Surrogate-model predictions for possibly hypothetical materials (not first-principles results)

Within ML-r²SCAN, the (112) Co2TiGe surface (space group Pmma) is found to have a WF of 4.46 eV.